Approximate values: calculated results with some random noise added.

When a defect pair of a titanium atom occupying a silicon lattice site and a boron atom occupying a silicon lattice site (TiSi–BSi) in β-trisilicon tetranitride (#176) is treated with approximate PBE0, the binding energy (positive if they attract) (B_Si(-1) + Ti_Si(0) → B_Si–Ti_Si(-1)) is about 0.4 eV.
The binding energy (positive if they attract) (Ti_Ga(0) + Zn_Ga(-1) → Ti_Ga–Zn_Ga(-1)) for a defect pair of a zinc atom occupying a gallium lattice site and a titanium atom occupying a gallium lattice site (ZnGa–TiGa) in monoclinic gallium sesquioxide, according to approximate PBE0, is about 0.07 eV.
The approximate r²SCAN data give the binding energy (positive if they attract) (Al_Y(0) + Hf_Y(+1) → Al_Y–Hf_Y(+1)) for a defect pair of a hafnium atom occupying an yttrium lattice site and an aluminum atom occupying an yttrium lattice site (HfY–AlY) in cubic yttrium sesquioxide as 0.03 eV.
The short answer is that the approximate HSE binding energy (positive if they attract) (Fermi level at the conduction band's bottom) for a defect pair of a cadmium vacancy and an arsenic atom occupying a tellurium lattice site (VCd–AsTe) in zinc blende cadmium(II) telluride (#216) (remark: As_Te–v_Cd can rearrange into a lower defect) is -0.96 eV.
The approximate HSE value of the binding energy (positive if they attract) (Fermi level at the valence band's top) for a defect pair of a silicon vacancy and an oxygen atom occupying a nitrogen lattice site (VSi–ON) in β-trisilicon tetranitride (#176) (remark: the host may rearrange around O_N–v_Si(+1); O_N–v_Si can rearrange into a lower defect; v_Si can rearrange into a lower defect) is 2.1 eV.
The approximate r²SCAN prediction for the energy relative to the main interface site (in place of Si, in the interior of Si) of As in place of Ge or Si at the interface of Si0.75Ge0.25 on Si(001) (1.69×10¹⁴ per cm²) (remark: the alloy is an ordered stand-in) is 0.02 eV.
In this work, the transition level above valence band (+2/+1) for a defect pair of a nitrogen atom occupying an oxygen lattice site and a nitrogen atom occupying an oxygen lattice site (NO–NO) in tetragonal hafnium(IV) silicate (#141) at the approximate r²SCAN level is about 1.35 eV.
Entry for N on O's site next to a vacancy of O in HfSiO4 (I41/amd): approximate HSE metastable transition level above valence band (0/-1) = about 3.3 eV.
The approximate r²SCAN segregation energy at the deepest site for the Ti(S) alloy at 600 K is about -0.96 eV.
Turning to a defect pair of an oxygen vacancy and an aluminum vacancy (VO–VAl) in corundum (aluminum(III) oxide) (remark: the host may rearrange around v_Al–v_O(+2)), the approximate HSE transition level below conduction band (+2/+1) amounts to 7.25 eV.
Going by approximate HSE, the segregation energy (from the interior of Ge) for interstitial lithium at the interface of germanium grown on (001)-oriented Si0.25Ge0.75 (1.59×10¹⁴ per cm²) (remark: the alloy is an ordered stand-in) should be about 0.0 eV.
For the upper bound on the migration barrier (within the (0 1 0) plane) of Ga migration by the interstitial mechanism in HfZrO4 (Pc, ordered ferroelectric, charge +1), approximate r²SCAN yields 1.81 eV.
Property: hole barrier from the lower sheet into the upper; system: monolayer SnS stacked on monolayer BiITe (remark: this method failed a lab check: barrier for holes); approximate r2SCAN+rVV10 with HSE06 band edges value: about -0.7 eV.
Within the approximate r2SCAN+rVV10 with HSE06 band edges approximation, the valence offset (film less substrate) for Ho2O2Se(0001) [P-3m1] with a BiVO4(110) [C2/c] overlayer (remark: 4f levels left out) takes the value -2.10 eV.
Approximate r²SCAN puts the metastable transition level above valence band (+1/0) for Sn on Al's site in alpha-Al2O3 (R-3c) at about 4.99 eV.
For InS(010) [Pnnm] with a GaSb(110) [F-43m] overlayer, the conduction offset (film less substrate) expected from approximate r2SCAN+rVV10 with HSE06 band edges is about -0.25 eV.
Approximate r²SCAN puts the binding energy (positive if they attract) (Mg_Hf(-2) + Sr_Hf(0) → Mg_Hf–Sr_Hf(-2)) for Mg on Hf's site next to Sr on Hf's site in HfZrO4 (Pc, an ordered alloy) (remark: the host may rearrange around Mg_Hf–Sr_Hf(-2)) at 1.06 eV.
Evaluating the lowest energy found relative to the nearest pair (charge +1, 4.35 Å apart) for a defect pair of a silicon-on-hafnium antisite defect and a fluorine atom occupying an oxygen lattice site (SiHf–FO) in tetragonal hafnium(IV) silicate (#141) with approximate r²SCAN gives about 1.11 eV.
